Estimates from a network trained on simulations for materials that may not exist (not simulated directly):

[ML-r²SCAN+rVV10] film of Ni₃P (110) on BaSiN₂ (010): shortest distance across = 2.60 Å
[ML-r²SCAN+rVV10] film of RbPrSe₂ (101̄1) on BaZnOS (011): shortest distance across = 2.44 Å
[ML-r²SCAN+rVV10] film of HfB₂ (112̄0) on Co₂FeAl (100), coincidence cell 2: shortest distance across = 2.00 Å
[ML-r²SCAN+rVV10] film of NbAs (001) on MgH₂ (100): shortest distance across = 1.89 Å
[ML-r²SCAN+rVV10] film of AlN (112̄0) on MgAl₂O₄ (111): shortest distance across = 1.82 Å
[ML-r²SCAN+rVV10] film of CdCN₂ (112̄0) on Bi₂Te₂Se (0001): shortest distance across = 3.12 Å
[ML-r²SCAN+rVV10] film of Bi₂Ru₂O₇ (100) on BaSnF₆ (101̄0), coincidence cell 4: shortest distance across = 2.35 Å
[ML-r²SCAN+rVV10] film of Cu₃VS₄ (100) on NdMg₂ (110): shortest distance across = 2.49 Å
[ML-r²SCAN+rVV10] film of MgH₂ (110) on Bi₂MgO₆ (110): shortest distance across = 1.68 Å
[ML-r²SCAN+rVV10] P63mc ZnS(0001)A [4H polytype] on P63mc CdSe(10-10): shortest distance across = 2.41 Å
[ML-r²SCAN+rVV10] film of WSi₂ (110) on VNi₃ (101): shortest distance across = 2.23 Å
[ML-r²SCAN+rVV10] film of BeO (101̄0) on K₂S (111): shortest distance across = 2.67 Å
[ML-r²SCAN+rVV10] film of DyH₂ (110) on BaZrO₃ (100), coincidence cell 3: shortest distance across = 2.17 Å
[ML-r²SCAN+rVV10] film of Mo (111) on Sr₂NBr (0001): shortest distance across = 2.58 Å
[ML-r²SCAN+rVV10] Fm-3m LaS(100) on P42/nmc ZrO2(100): shortest distance across = 2.40 Å
[ML-r²SCAN+rVV10] film of MoP (0001) on trigonal GeO₂ (101̄1): shortest distance across = 2.02 Å
[ML-r²SCAN+rVV10] film of Dy (0001) on MgO (100): shortest distance across = 2.40 Å
[ML-r²SCAN+rVV10] film of cubic LaAlO₃ (110) on ScN (100): shortest distance across = 2.10 Å
[ML-r²SCAN+rVV10] P42/nmc ZrO2(001) on P-3m1 CaCd2P2(0001): shortest distance across = 2.36 Å
[ML-r²SCAN+rVV10] film of Pd (100) on SrTiO₃ (110): shortest distance across = 2.06 Å
[ML-r²SCAN+rVV10] film of CdSnP₂ (100) on Ca₃WO₆ (001): shortest distance across = 1.90 Å
[ML-r²SCAN+rVV10] film of AgIn₅Se₈ (001) on Ca₂GeO₄ (101): shortest distance across = 2.13 Å
[ML-r²SCAN+rVV10] Cmcm ZrGe2(021) on P42/nmc ZrO2(001): shortest distance across = 1.96 Å
[ML-r²SCAN+rVV10] Fm-3m PbTe(110) on P63/mmc LaSeF(10-10): shortest distance across = 2.40 Å